Estimated by a model fitted to DFT

{"formula": "niobium triselenide (001)/nickel(100) junction", "xc": "estimated r²SCAN+rVV10", "work of separation [J/m²]": 2.45}